| Crystal | Functional | Remark | Result |
|---|---|---|---|
| amorphous Pr0.7Al0.3O1.5 on GaP | ML-r2SCAN with hybrid band edges | a learned potential made the glass; this method failed a lab check; 4f levels left out | CBO (Pr0.7Al0.3O1.5 − GaP) 1.5 eV |
| a-Tb0.7P0.3O1.1N0.47–Si3Ge interface | ML-r2SCAN with hybrid band edges | a learned potential made the glass; this method failed a lab check; 4f levels left out | CBO (Tb0.7P0.3O1.1N0.47 − Si3Ge) 2.1 eV |
| a-Al0.7Ba0.3O0.82N0.35–Si interface | ML-r2SCAN with hybrid band edges | a learned potential made the glass; this method failed a lab check | CBO (Al0.7Ba0.3O0.82N0.35 − Si) 1.1 eV |
| a-Pr0.7P0.3O1.8–4H-SiC interface | ML-r2SCAN with hybrid band edges | a learned potential made the glass; this method failed a lab check; 4f levels left out | CBO (Pr0.7P0.3O1.8 − 4H-SiC) 1.5 eV |